Approximate values from a learned model (not simulated directly)

La2PdMg4Ga3 (P-4m2, no. 115) by ML-r²SCAN → R at λ = 550 nm 55.1 %
La2PtO5 (P21/c, no. 14) by ML-r2SCAN+rVV10 and r2SCAN → valence-band Fröhlich constant 4.2
CuEuAlO4 (P2/m, no. 10) by ML-r2SCAN+U → largest local moment 6.0 Bohr magnetons
MgIn2Te4 (I-42m, no. 121) by ML-r2SCAN and r2SCAN+rVV10 → refr. index 2.78
Ba2Hg(SbO4)2 (C2/m, no. 12) by ML-r²SCAN → vibrational contribution to the free energy at 100 K 53.7 meV atom⁻¹
Zr3SiO8 (I-42m, no. 121), temp. 300 K by ML-r²SCAN → lattice thermal diffusivity αL 1.90 mm²/s
SnIrS (P21/c) by ML-r²SCAN → estimated smallest direct gap including spin–orbit coupling (SOC) 0.76 eV
amorphous As52Ge48 oxide by ML-r2SCAN+rVV10 (remark: a learned potential made the glass) → cation coordination number (mean) 4.32
Au4PtInGa (P4/mmm, no. 123) by ML-r²SCAN → universal anisotropic index 2.34
Al4GeC4 (Pnnm, no. 58) by ML-r²SCAN → mass per unit volume 3.61 g/cm^3
Tb15Sc5S16N4 (Amm2, no. 38) by ML-r²SCAN → R at λ = 633 nm 57.7 %
MgGe2P2 (P42mc, no. 105), point defect V_P by ML-HSE (remark: further charges may be stable) → transition level ε(0/-1) measured down from the CBM 0.66 eV